Surrogate-model predictions

surrogate HSE06 predicts that interstitial Cr next to interstitial N in diamond cubic Si [Fd-3m] has a binding energy (positive if they attract) (Cr_i(+1) + N_i(-1) → Cr_i–N_i(0)) of 1.89 eV.
ML-predicted HSE06 gives Mn migration by the interstitial mechanism in Sc2O3 [Ia-3] (bixbyite, charge +3) a migration barrier of 1.4 eV.
ML-estimated HSE06 gives the F–Cl complex (F_C–Cl_C) in 4H-SiC a binding energy (positive if they attract) (Cl_C(+3) + F_C(+1) → Cl_C–F_C(+4)) of -0.14 eV.
ML-HSE06 predicts that P on Al's site next to interstitial F in θ-Al2O3 [C2/m] (remark: shallow levels aren't counted) has a transition level above valence band (-1/-3) of 6.34 eV.
ML-r²SCAN gives migration of the Mo interstitial in cubic ZnSe [F-43m, cubic] (zinc-blende, charge state +4) a migration barrier of 1.43 eV.
estimated HSE06 gives the vacancy–Y complex (Va_S–Y_W) in 2H-WS2 [P63/mmc, hexagonal] a binding energy (positive if they attract) (Y_W(0) + v_S(0) → Y_W–v_S(0)) of 1.01 eV.
estimated HSE06 gives the Cu–N complex (Cu_i–N_O) in wurtzite ZnO [P63mc, hexagonal] a binding energy (positive if they attract) (N_O(-1) + Cu_i(+1) → N_O–Cu_i(0)) of 0.97 eV.
ML-HSE06 gives the In–Cl complex (In_Ge–Cl_Ge) in diamond-cubic Ge [Fd-3m, cubic] a binding energy (positive if they attract) (between neutral defects) of 1.84 eV.
surrogate HSE06 predicts that the vacancy–Te complex (Va_Zn–Te_S) in zinc-blende ZnS [F-43m, cubic] has a binding energy (positive if they attract) (Te_S(+2) + v_Zn(+1) → Te_S–v_Zn(+3)) of 2.97 eV.
surrogate HSE06 gives Mg on Al's site next to interstitial Co in zinc-blende AlAs [F-43m] a binding energy (positive if they attract) (between neutral defects) of 2.55 eV.
ML-predicted HSE06 gives the vacancy–Na complex (Va_La–Na_Al) in rhombohedral LaAlO3 (remark: shallow levels aren't counted) a transition level above valence band (-2/-3) of 1.07 eV.
estimated HSE06 gives the C–C complex (C_Al–C_Al) in wurtzite AlN [P63mc, hexagonal] a binding energy (positive if they attract) (Fermi level at the conduction band's bottom) of 1.55 eV.
ML-estimated HSE06 gives the vacancy–vacancy complex (Va_Si–Va_Si) in tetragonal HfSiO4 [I41/amd, tetragonal] (remark: shallow levels aren't counted) a transition level above valence band (-5/-8) of 3.84 eV.
ML-estimated HSE06 gives Li on In's site next to interstitial vanadium (V, which isn't a vacancy) in zinc-blende InP [F-43m] (remark: shallow levels aren't counted) a transition level above valence band (+1/0) of 1.17 eV.
surrogate HSE06 gives the Zr–Mo complex (Zr_Hf–Mo_Hf) in monoclinic HfO2 a binding energy (positive if they attract) (Mo_Hf(-1) + Zr_Hf(0) → Mo_Hf–Zr_Hf(-1)) of -0.03 eV.
surrogate HSE06 predicts that the Re–Ba complex (Re_Zr–Ba_Zr) in monoclinic ZrO2 [P21/c, monoclinic] (remark: shallow levels aren't counted) has a transition level above valence band (+3/+1) of 0.87 eV.
estimated HSE06 gives C on O's site next to interstitial K in hexagonal La2O3 [P-3m1] a binding energy (positive if they attract) (C_O(+4) + K_i(+1) → C_O–K_i(+5)) of -0.19 eV.
ML-predicted HSE06 gives the Zr–O complex (Zr_Si–O_N) in β-Si3N4 [P63/m, hexagonal] (remark: shallow levels aren't counted) a transition level above valence band (-1/-3) of 4.64 eV.
surrogate HSE06 gives the C–Fe complex (C_i–Fe_Ge) in rutile GeO2 [P42/mnm, tetragonal] (remark: shallow levels aren't counted) a transition level above valence band (0/-1) of 3.49 eV.
surrogate HSE06 gives W migration by the vacancy mechanism in In2O3 [Ia-3] (bixbyite, on In's site, paired with a vacancy of In, charge -3) a migration barrier of 2.74 eV.
estimated HSE06 gives the Si–Ge complex (Si_B–Ge_B) in cubic BN (remark: shallow levels aren't counted) a transition level below conduction band (0/-2) of 0.03 eV.
estimated HSE06 predicts that the Co–Fe complex (Co_i–Fe_Ga) in wurtzite GaN [P63mc, hexagonal] (remark: shallow levels aren't counted) has a transition level above valence band (+2/+1) of 1.26 eV.
ML-estimated HSE06 predicts that N on F's site next to Sb on Ca's site in CaF2 [Fm-3m] (remark: shallow levels aren't counted) has a transition level above valence band (+4/+3) of 1.24 eV.
ML-HSE06 gives the La–C complex (La_Y–C_O) in cubic Y2O3 [Ia-3, cubic] a binding energy (positive if they attract) (between neutral defects) of 0.32 eV.
surrogate HSE06 predicts that the Sn–Ca complex (Sn_Zn–Ca_In) in monoclinic InGaZnO4 [P2/m, monoclinic] (ordered mixed crystal) has a binding energy (positive if they attract) (Fermi level at the valence band's top) of 0.09 eV.
ML-r²SCAN predicts that K migration by the vacancy mechanism in NiSi2 [Fm-3m] (fluorite-type, on Si's site, paired with a vacancy of Si) has a migration barrier of 2.07 eV.
ML-estimated HSE06 gives Cu on Ga's site next to interstitial Be in zinc-blende GaAs [F-43m] a binding energy (positive if they attract) (between neutral defects) of 3.3 eV.
ML-estimated HSE06 predicts that migration of the Ga interstitial in trigonal SiO2 [P3221, trigonal] (α-quartz, charge state -1) has a migration barrier of 0.68 eV.
ML-predicted HSE06 predicts that the Te–Be complex (Te_As–Be_In) in CuAu-I ordered InGaAs2 [P-4m2, tetragonal] (ordered mixed crystal) has a binding energy (positive if they attract) (between neutral defects) of 1.08 eV.
ML-predicted HSE06 gives the Sc–Na complex (Sc_B–Na_B) in c-BAs (remark: shallow levels aren't counted) a transition level above valence band (-1/-2) of 1.16 eV.
ML-predicted HSE06 gives the Li–As complex (Li_Ga–As_Ga) in monoclinic Ga2O3 a binding energy (positive if they attract) (Fermi level at the host's own trapped hole's level) of -0.12 eV.
surrogate r²SCAN gives migration of the Be interstitial in hexagonal WSe2 [P63/mmc, hexagonal] (bulk 2H, charge state 0) a migration barrier of 1.14 eV.